Q: What does ML-r2SCAN meta-GGA give for the (001) facet of Li2YTm3As2O2 [P2/m, no. 10]?
A: The E_surf is 0.8 J m-2.